Hf<sub>3</sub>TcCl<sub>7</sub> (space group P6<sub>3</sub>/mmc)
functional: ML-r2SCAN + SOC
spin-splitting coefficient α<sub>VB</sub>: 0.0000 eV Å

FrK2CdCl5 (space group Immm)
functional: ML-r2SCAN+rVV10 shifted to the HSE06 gap
photon energy hν at the 10 per micron onset of direct absorption: 6.01 eV